These calculated values have been blurred a little, so none is exact

Q: What does approximate HSE06 give for substitutional lanthanum on the aluminum sublattice next to silicon on the aluminum site in α-Al2O3?
A: The stabilization energy of the pair in La_Al(+1) + Si_Al(+1) → La_Al–Si_Al(+2) is -0.04 eV.

Q: What does approximate HSE06 give for O on the N site beside substitutional Al on the Ga sublattice in wurtzite GaN?
A: The binding energy (positive if they attract) (between neutral defects) is -0.02 eV.

Q: What does approximate HSE06 give for C on O's site next to interstitial H in polar orthorhombic HfO2 (remark: the host may rearrange around C_O–H_i(+7); C_O–H_i(+7) may not be converged; the host may rearrange around C_O(+6); C_O(+6) may not be converged)?
A: The binding energy of the +7 complex is -1.81 eV.

Q: What does approximate HSE06 give for the first-neighbour pair formed by Cl at a site normally held by O and Al on the Zr sublattice in monoclinic ZrO2 (P21/c)?
A: The binding energy (positive if they attract) (Fermi level at mid-gap) is 1.46 eV.

Task: estimate the approximate HSE06 result for a nearest-neighbor pair of a chlorine interstitial and a selenium atom occupying a silicon site in silicon.
Answer: binding energy when E_F lies at the conduction band's bottom 1.59 eV

Task: estimate the approximate HSE06 result for the Be-on-Ga substitution directly beside the In-on-Ga substitution in zinc-blende GaAs.
Answer: binding energy (positive if they attract) (Fermi level at mid-gap) 0.19 eV

Q: What does approximate HSE06 give for the 1NN complex of Be on the B sublattice with the C-on-B substitution in h-BN (P63/mmc)?
A: The charge-neutral pair binding energy is 4.5 eV.

Task: estimate the approximate HSE06 result for the nearest-neighbour pair of one Cl atom in place of a host C atom and Ga substituting for Si in 4H-SiC.
Answer: binding energy for all-neutral constituents 3.52 eV

Task: estimate the approximate HSE06 result for Zr at a site normally held by Ga adjacent to Li occupying one Ga site in monoclinic Ga2O3.
Answer: binding energy of the 0 complex 0.61 eV

Q: What does approximate HSE06 give for the nearest-neighbour configuration of the C_O substitutional defect and interstitial H in HfZrO4 (Pc) (an ordered alloy)?
A: The binding energy with pair and constituents neutral is 3.55 eV.

Q: What does approximate HSE06 give for the C_Si-Ga_Si pair in α-quartz SiO2?
A: The binding energy for C_Si(0) + Ga_Si(-1) → C_Si–Ga_Si(-1) is 0.31 eV.

Task: estimate the approximate HSE06 result for Hf on La's site next to a vacancy of O in hexagonal La2O3.
Answer: binding energy (positive if they attract) (Hf_La(+1) + v_O(0) → Hf_La–v_O(+1)) 0.07 eV

Q: What does approximate HSE06 give for one Ga atom in place of a host In atom directly beside the Zn-on-In substitution in bixbyite In2O3?
A: The neutral complex dissociation energy is 0.69 eV.

Q: What does approximate HSE06 give for a F atom occupying an O site paired with Y in place of one Zr atom in zircon-type ZrSiO4?
A: The binding energy with the Fermi level at the valence band's top is 0.53 eV.

Task: estimate the approximate HSE06 result for the Ga_Ti-Nb_Ti complex in rutile (TiO2) (remark: sensitive to the host's soft mode).
Answer: binding energy (positive if they attract) (Ga_Ti(-1) + Nb_Ti(0) → Ga_Ti–Nb_Ti(-1)) 0.33 eV